# Predictions of a model fitted to DFT for known or invented materials (not calculations)

According to ML-r²SCAN with HSE06 band edges, the hydrogen interstitial in BaFeF₄ (space group Cmc2₁, orthorhombic) (Δμ at the growth limit of lowest defect ΔH_f) (remark: further charges may be stable) has a formation energy for E_F in the middle of the band gap of 1.7 eV. According to ML-r²SCAN+rVV10 with HSE06 band edges, an aluminum-on-indium antisite in InAl₃Sb₄ (space group P4̄3m, cubic) (Δμ at the growth limit of lowest defect ΔH_f) (remark: further charges may be stable) has a formation energy for E_F in the middle of the band gap of -0.1 eV. According to ML-r²SCAN with HSE06 band edges, interstitial Mo in MgZnMo2O8 (space group P2/c) (in the growth that favours it most) (remark: further charges may be stable) has a formation energy for E_F in the middle of the band gap of -0.4 eV. According to ML-r²SCAN+rVV10 with HSE06 band edges, a tellurium-on-scandium antisite in Sc₄TlFeTeS₇ (space group Pmn2₁, orthorhombic) (Δμ at the growth limit of lowest defect ΔH_f) (remark: further charges may be stable) has a formation energy for E_F in the middle of the band gap of 1.4 eV. According to an ML model of the study of a defect (r²SCAN, against HSE06's band edges, with one trapped carrier's self-interaction removed), a substitutional mercury impurity at the aluminum site in Sr₂Al₂O₅ (space group Ima2, orthorhombic) (remark: further charges may be stable) has a formation energy of the defect with the Fermi level at mid-gap, under growth conditions that favour it of 0.0 eV. According to ML-r²SCAN with HSE06 band edges, interstitial Pr in PrTaO4 (space group I41/amd) (in the growth that favours it most) (remark: further charges may be stable) has a formation energy for E_F in the middle of the band gap of 1.3 eV. At the ML model of the study of a defect (r²SCAN+rVV10, against HSE06's band edges) level, a substitutional magnesium impurity at the gallium site in Ga₄Sb₃As (space group I4̄2m, tetragonal) (remark: further charges may be stable) shows a formation energy of the defect with the Fermi level at mid-gap, under growth conditions that favour it of 0.5 eV. At the ML-r²SCAN with HSE06 band edges level, a missing oxygen atom in Tl₂ZnGaPO₆ (space group Cm, monoclinic) (Δμ at the growth limit of lowest defect ΔH_f) (remark: further charges may be stable) shows a formation energy for E_F in the middle of the band gap of 1.3 eV.